At the ML-r2SCAN level, the (100) CaMg2Al2N4 surface (P4/m) shows a surface energy of 1.55 J/m2. According to ML-r2SCAN, amorphous Cr68Ca32 oxynitride with 66% N (remark: a learned potential made the glass) has a static dielectric constant of 17.0. According to ML-vdW-DF-cx, Ra2SiS4 (Pnma) has an energy of formation of -1.71 eV/atom. At the ML-r2SCAN level, the (100) K3MnH5 surface (I4/mcm) shows a surface energy of 0.29 J/m2. At the ML-r2SCAN+rVV10 level, amorphous Si36Ge10Se54 (remark: a learned potential made the glass) shows a formation energy of -0.25 eV/atom. According to ML-r2SCAN, Sr3Al2N4 (F-43m) has an energy of formation of -1.05 eV/atom. According to ML-r2SCAN+rVV10, P-62m Pd2Si(10-10) on Fdd2 Y3Ge5(010) (remark: this method failed a lab check) has a work of separation of 2.35 J/m². At the ML-HSE06 + SOC level, the CdS1−xTex (x = 0.25)/ZnS1−xSex (x = 0.625) interface, coherently strained to (001)-oriented ZnS0.125Se0.875 (remark: this method failed a lab check) shows an electron barrier from the first layer into the second of 0.81 eV.